The (101) surface of MoNiRu2 (P4/mmm) was studied in ML-DFT-r2SCAN, where its work function Φ equals 4.5 eV.

The (0001) surface of Ti2RhN (R-3m) was studied in ML-DFT-r2SCAN, where its work function Φ equals 4.4 eV.